Surrogate-model predictions

According to ML-estimated r2SCAN+rVV10, platinum diselenide (0001) [P-3m1] covered by bismuth ruthenate (111) [Fd-3m] has a separation work of 0.9 J/m^2.
At the ML-estimated r2SCAN+rVV10 level, P4/mmm MnPd(101) on I4/mcm Zr2Si(101) shows a separation work of 3.32 J/m^2.
According to ML-estimated r2SCAN+rVV10, Fm-3m Al(111) on Fd-3m Bi2Ir2O7(111) has a separation work of 3.44 J/m^2.
According to ML-estimated r2SCAN+rVV10, lanthanum ferrite (100) [Pnma] covered by NbAu2(11-20) [P6/mmm] (remark: this method failed a lab check: work of separation) has a separation work of 1.57 J/m^2.
According to ML-estimated r2SCAN+rVV10, rhodium(111) bonded to C-ended ditungsten carbide (110) (remark: this method has passed no lab check, and failed one on pairs that react) has an ideal work of separation (W_sep) of 4.03 J/m^2.
According to ML-estimated r2SCAN+rVV10, TbHg(110) [Pm-3m] covered by aluminum diboride (0001) [P6/mmm] has a separation work of 3 J/m^2.
At the ML-estimated r2SCAN+rVV10 level, cadmium selenide (10-10) [P63mc] covered by lead selenide (100) [Fm-3m] shows a separation work of 0.4 J/m^2.
According to ML-estimated r2SCAN+rVV10, CuAl(11-2) [C2/m] covered by VTc(110) [Pm-3m] has a separation work of 4.04 J/m^2.